* tetragonal CdHgIrRu (P4mm): ML-r2SCAN meta-GGA E_coh 3.60 eV per atom
* F2SbAs (I-42d): ML-r2SCAN+rVV10 and r2SCAN highest piezoelectric harvester figure of merit 2.26 GPa
* monoclinic YTaO₄ (C2/c): ML-r2SCAN, of the electrons alone, at long wavelengths real part of the refractive index 2.07
* orthorhombic Mg₄Te₃Se (Pmm2), selenium interstitial (Seᵢ), in the growth that favours it most: ML-r2SCAN+rVV10 with HSE06 band edges (remark: further charges may be stable) formation energy at the VBM for charge state +2 1.51 eV
* monoclinic Sc₂MnSi₃ (Cm): ML-r2SCAN meta-GGA stiffness coefficient c66 78.4 GPa
* RhPtCu6 (P4/mmm): ML-r2SCAN meta-GGA opaque-surface solar absorptance α_sol 33.1 %
* rhombohedral Y₂NiAl₆Si₄ (R3̄m): ML-r2SCAN meta-GGA reflectivity at the dip 45.4 %
* monoclinic Pb₂SnO(AsO₄)₂ (P2₁/c): ML-r2SCAN meta-GGA energy separation to the next conduction band 0.18 eV